Calculated results with some random noise added

With approximate HSE06, we obtain for C at a site normally held by O and a single Sr atom replacing Hf on neighbouring sites in HfO2 (space group Pca21) a defect-pair binding energy for C_O(+1) + Sr_Hf(-2) → C_O–Sr_Hf(-1) of 1.48 eV.